compound	symmetry	method	E_coh [eV atom⁻¹]
sodium cadmium aluminum fluoride (NaCd2AlF8)	Cmmm	ML-r2SCAN	4.15
Cr3In4K3MnTe14	Pm	ML-r2SCAN	2.90
intermetallic V3RuRh2	Cmmm	ML-r2SCAN	5.56
ordered Sr0.5Ca0.5LiAu	P-3m1	ML-r2SCAN	2.92
strontium aluminum phosphide (SrAl4P3)	Pmn2_1	ML-r2SCAN	3.91
barium platinum silicide (BaPt2Si)	Pnma	ML-r2SCAN	5.49
RhPd12Ir3	P4/mmm	ML-r2SCAN	4.64
Y4MgO6	Cmcm	ML-r2SCAN	6.58
molybdenum ruthenium cobalt boride (Mo3Ru2CoB9)	P-62m	ML-r2SCAN	6.32
ordered CrAs0.25P0.75	Pmm2	ML-r2SCAN	3.88
lanthanum rhodium tin phosphide (LaRh2SnP)	P4/nmm	ML-r2SCAN	5.31
intermetallic V7Bi	Pm-3	ML-r2SCAN	4.33